Estimates for ideal, clean interfaces

According to estimated r2SCAN+rVV10, Cmcm ZrSi2(001) on Pnnm CaBr2(010) (remark: this method failed a lab check: work of separation) has a work of interfacial separation of 0.4 J/m².
According to estimated r2SCAN+rVV10, the Ru(0001)/LaGaO₃(100) interface (remark: this method failed a lab check: a work of adhesion's change between two substrates) has a work of separation (WoS) of 1.7 J/m².
At the estimated r2SCAN+rVV10 level, P-3m1 TiTe2(0001) on I4/mmm In(101) shows a work of interfacial separation of 0.6 J/m².
According to estimated r2SCAN+rVV10, the orthorhombic BaPd(010)/orthorhombic RuSb₂(110) interface (remark: this method failed a lab check: work of separation) has a work of interfacial separation of 1.5 J/m².